Calculated results with some random noise added

β-Ga2O3, nearest-neighbour configuration of Zn occupying one Ga site and Be on the Ga sublattice by approximate HSE06 -> stabilization energy of the pair in Be_Ga(0) + Zn_Ga(-1) → Be_Ga–Zn_Ga(-1) -0.05 eV
α-quartz SiO2, N on the O site beside As substituting for Si by approximate HSE06 (remark: the host may rearrange around As_Si–N_O(-2)) -> association energy for As_Si(-1) + N_O(-1) → As_Si–N_O(-2) -0.32 eV
4H-SiC (P63mc), first-neighbour pair formed by As on the Si sublattice and Cl occupying one C site by approximate HSE06 -> binding energy (positive if they attract) (As_Si(+1) + Cl_C(-1) + e⁻ → As_Si–Cl_C(-1)) 1.3 eV
HfZrO4 (Pc), aluminum on the hafnium site next to carbon substituting for oxygen, an ordered alloy by approximate HSE06 -> binding energy (Fermi level at the conduction band's bottom) 0.14 eV
wurtzite ZnO (P63mc), O vacancy next to a missing Zn atom by approximate HSE06 -> binding energy (attraction positive) for v_O(+2) + v_Zn(-1) → v_O–v_Zn(+1) 1.74 eV
zinc-blende GaP, substitutional Si on the Ga site in the first coordination shell of Te on the P sublattice by approximate HSE06 -> Fermi-level-dependent binding energy at the valence band's top -0.6 eV
diamond-cubic Ge, 1NN complex of a single Ga atom replacing Ge with Ga on the Ge sublattice by approximate HSE06 (remark: Ga_Ge–Ga_Ge(0) may not be converged) -> binding energy, neutral complex from neutral partners -0.27 eV
periclase (MgO), vacancy on the Mg site beside substitutional Li on the Mg sublattice by approximate HSE06 -> equilibrium binding energy at the conduction band's bottom -0.79 eV